{"formula": "YBiF6", "sg": "Fm-3m", "xc": "ML-DFT (r2SCAN)", "predicted slope of the minimum direct gap vs. ln(V/V0) [eV]": 0.51}